Surrogate-model predictions

| crystal | space group | case | functional | result |
|---|---|---|---|---|
| MgO | Fm-3m | C migration by the interstitial mechanism, rock-salt, charge +2 | ML-predicted r2SCAN | activation energy for migration 2.3 eV |
| TiO2 | P42/mnm | interstitial W atoms carrying total charge +2, rutile | ML-predicted r2SCAN | migration barrier 1.86 eV |
| silicon | - | Co_Si–V_Si complex carrying total charge +1 | ML-predicted r2SCAN | rate-limiting migration barrier 1.37 eV |
| ZnO | - | Zn-site Re with an adjacent Zn vacancy in the +3 charge state, wurtzite | ML-estimated HSE06 | activation energy for migration 2.21 eV |